Surrogate-model predictions (not simulated directly).

compound	symmetry	system	theory	surface energy [J/m²]
MgSc₃N₄	Pm3̄m, cubic	(110) surface	ML-r²SCAN	1.6
BaAuSb	P-6m2	(10-13) surface	ML-r²SCAN	0.6
Zn5Si2As	I4/mcm	(105) surface	ML-r²SCAN	0.5
BaAg₃Te₃	P6₃/m, hexagonal	(101̄1) surface	ML-r²SCAN	0.2
Mg₆CoSn₂	P6̄2m, hexagonal	(112̄0) surface	ML-r²SCAN	0.8
Zr₆Sn₂C	P2₁/c, monoclinic	(010) surface	ML-r²SCAN	1.6
Mg₇Au₂Fe	P4/mmm, tetragonal	(105) surface	ML-r²SCAN+rVV10	1.0
Y2Hf21MnGa8C8	Cmm2	(130) surface	ML-r²SCAN	2.1
LaGaAs2	Cmc21	(010) surface	ML-r²SCAN+rVV10	0.9
Fe₂SiBCI₉	P3̄m1, trigonal	(0001) surface	ML-r²SCAN	0.0
K₄CdBi₂	R3̄m, rhombohedral	(101̄1) surface	ML-r²SCAN+rVV10	0.2
Ba₁₆Hf₈Sn₃GeO₄₀	Cmce, orthorhombic	(100) surface	ML-r²SCAN	1.1
Nd₂Zr₃N₃	P4/n, tetragonal	(001) surface	ML-r²SCAN	1.3
ScZr₂C₃	P3̄m1, trigonal	(101̄2) surface	ML-r²SCAN	1.6
CuNi₃Se₆	R3, rhombohedral	(011̄5) surface	ML-PBEsol	0.6
LaAgO2	R-3m	(01-18) surface	ML-r²SCAN	0.7
Cs₃La₂Br₉	P3̄m1, trigonal	(011̄2) surface	ML-r²SCAN	0.1
Zr₂RuPt₅	Pbam, orthorhombic	(010) surface	ML-r²SCAN	2.4
Sr₂RhPt₃Bi₄	P4̄m2, tetragonal	(112) surface	ML-r²SCAN+rVV10	0.8
Am2CdTe	Cmcm	(010) surface	ML-r²SCAN	0.4
Sc₁₀Ti₆ZnGaIr₆	Cm, monoclinic	(001) surface	ML-r²SCAN	1.5
K₂LiFeO₃	Cmme, orthorhombic	(001) surface	ML-r²SCAN	0.6
Ba₂Zn₂Ge₃	C2/m, monoclinic	(201̄) surface	ML-r²SCAN	0.6
hcp osmium	-	(101̄0) surface	ML-r²SCAN	3.5
Fe₆BeB₂	Immm, orthorhombic	(103) surface	ML-r²SCAN	2.6
RuO₃ (ruthenium(VI) oxide)	P6₃22, hexagonal	(0001) surface	ML-r²SCAN	0.7
C₁₆H₁₃N₃S	Pca2₁, orthorhombic	(010) surface	ML-r²SCAN+rVV10	0.1
TbLu₃Br₆	P2/m, monoclinic	(001) surface	ML-r²SCAN+rVV10	0.1
Cs₂SrCaF₆	P2₁/c, monoclinic	(110) surface	ML-r²SCAN	0.5
AgCo₂AsTe₄	I4̄, tetragonal	(112) surface	ML-r²SCAN	0.4
Hf₄HgAl₁₁	Pm3̄, cubic	(221) surface	ML-r²SCAN	1.6
Cs4PrGa7Cu4Se16	P-1	(010) surface	ML-r²SCAN	0.2